Surrogate-model predictions for known or invented materials (not simulated directly).

[ML-r2SCAN+rVV10] Te (tellurium) in No. 166, single nickel impurity atom: heat of solution from its element = -0.04 eV
[ML-r²SCAN] W (tungsten), single oxygen impurity atom: heat of solution from its element = 1.21 eV